ML estimates for materials that may not exist (not first-principles results):

Ba₂CuO₂I [R3̄m] was studied in ML-r²SCAN, where its total (electronic + ionic) dielectric constant equals 8.4.

Within ML-HSE06, Ca₂NpO₅ [C2/c] is found to have a total (electronic + ionic) dielectric constant of 12.9.

Sn(NO3)2 [P213] was studied in ML-r²SCAN, where its total (electronic + ionic) dielectric constant equals 9.3.

GdTiNbO6 [P21/c] was studied in ML-r²SCANh, where its total (electronic + ionic) dielectric constant equals 25.2.

ordered Cd₀.₈Zn₀.₂S [I4̄] was studied in ML-r²SCAN, where its total (electronic + ionic) dielectric constant equals 9.0.

Within ML-r²SCAN+rVV10, C7H14ClNO2 [P21/m] is found to have a total (electronic + ionic) dielectric constant of 3.90.

Within ML-r²SCAN and r²SCAN+rVV10, Bi(RbSO₃)(SO₃) [Cmc2₁] is found to have a total (electronic + ionic) dielectric constant of 11.9.

NaBiFeNbO6 [R3] was studied in ML-r²SCAN+U, with HSE06's ε∞, where its total (electronic + ionic) dielectric constant equals 38.9.

Within ML-HSE06, Mg₂Si₃S₈ [R3̄m] is found to have a total (electronic + ionic) dielectric constant of 11.3.

Within ML-HSEsol, CdZn2Te3 [Imm2] is found to have a total (electronic + ionic) dielectric constant of 9.9.

Within ML-HSEsol, Al4SnS8 [R3m] is found to have a total (electronic + ionic) dielectric constant of 10.9.

Within ML-HSE06, MgHfV₂O₈ [C2/c] is found to have a total (electronic + ionic) dielectric constant of 14.1.